Li$_2$PdO$_2$ (001) with an Au (100) overlayer by ML-r2SCAN+rVV10 (remark: this method failed a lab check) => work of separation 0.82 J/m²
MgF$_2$ (100) on CaWO$_4$ (001) by ML-r2SCAN+rVV10 with HSE06 band edges => valence offset (film less substrate) -2.23 eV
(Bi$_2$O$_3$)$_{0.575}$(PbO)$_{0.333}$(Y$_2$O$_3$)$_{0.092}$ glass by ML-r2SCAN with HSE06's shift (remark: a learned potential made the glass; this method failed a lab check) => predicted Tauc gap 2.91 eV
cesium nickel fluoride (CsNiF$_3$) in P6$_3$/mmc, Zn-for-Ni substitution (Zn$_{Ni}$) by ML-r2SCAN with HSE06 band edges (remark: further charges may be stable) => transition level above valence band (+1/0) 1.16 eV
Ca1 Cd1 P4 Sn2 in I$\bar{4}$, vacant P site (Va$_{P}$) by ML-hybrid DFT (HSE06) (remark: further charges may be stable) => transition level above valence band (+1/0) 0.69 eV
rhodium (Rh) in Fd$\bar{3}$m, (100) slab by an ML model of the study of adsorption in HSE06+D4 (starting from r2SCAN's structures) => adsorption energy of H by HSE06+D4 -0.91 eV
junction between β-AlGaO$_3$ and β-Al$_{0.25}$In$_{0.25}$Ga$_{1.5}$O$_3$ on β-Al$_{0.25}$In$_{0.25}$Ga$_{1.5}$O$_3$($\bar{2}$01) by an ML model of a dielectric-dependent hybrid + spin-orbit coupling (remark: this method failed a lab check) => electron barrier from the first layer into the second -0.66 eV
Cu11SiPt21 in C2/m by ML-DFT (r2SCAN) => energy of formation -0.18 eV per atom
MgPNS2 in P42/mcm, S on P's site, in the growth that favours it most by ML-r2SCAN with HSE06 band edges (remark: further charges may be stable) => formation energy with Fermi level in mid gap 3.48 eV
Ag2 Al1 In1 Te4 in I$\bar{4}$, vacant Te site (Va$_{Te}$) by ML-DD-RSH-CAM (remark: further charges may be stable) => transition level above valence band (0/-1) 1.24 eV
ErMoO4F in C2/m, Pt on Er's site by ML-hybrid DFT (HSE06) (remark: further charges may be stable; 4f levels left out) => transition level above valence band (+1/0) 1.63 eV
Ba4 Li1 Mn1 O12 Te1 W1 in R3m by ML-r2SCAN+U => shear modulus 51 GPa
junction between AlAs$_{0.625}$Sb$_{0.375}$ and ZnTe on GaSb(001) by ML-HSE06 + spin-orbit coupling (remark: this method failed a lab check) => hole barrier from the first layer into the second 0.16 eV
Fe1 Ta1 in C2/m, (310) slab by ML-DFT (r2SCAN) => work function 4.36 eV
Ta$_3$Au/AlP (110) Schottky contact by ML-r2SCAN with HSE06 band edges (remark: this method failed a lab check) => electron barrier 0.57 eV
KTa5O13 in Pbcm by ML-DFT (r2SCAN) => hole mass 5.6 m_e
Al3 Re1 Y2 in P6$_3$/mmc, (11$\bar{2}$2) slab by ML-r2SCAN+rVV10 => surface energy 1.75 J/m²
Bi1 O9 Sb3 in P$\bar{4}$2m by ML-hybrid DFT (HSE06) => predicted band gap 3.42 eV
MnV2Se4S2 in Cm by ML-hybrid DFT (HSE06) => predicted band gap 0.00 eV
As4 Co1 Pd1 in P2$_1$/c by ML-DFT (r2SCAN) => shear modulus 74 GPa
junction between β-In$_{0.5}$Ga$_{1.5}$O$_3$ and β-Al$_{0.25}$Ga$_{1.75}$O$_3$ on β-Ga$_2$O$_3$($\bar{2}$01) by an ML model of a dielectric-dependent hybrid + spin-orbit coupling (remark: this method failed a lab check) => hole barrier from the first layer into the second 0.33 eV
AgMnAsO4 in P-1, (011) surface, from the bulk band edges by ML-r2SCAN+U => ionization potential 5.96 eV
ScGe/Si (110) Schottky contact by ML-DFT (r2SCAN) => interface energy 0.43 J/m²
Cd0.9375Mg0.0625S0.5625Te0.4375/AlSb on InP(001) by ML-HSE06 + spin-orbit coupling (remark: this method failed a lab check) => hole barrier from the first layer into the second -0.98 eV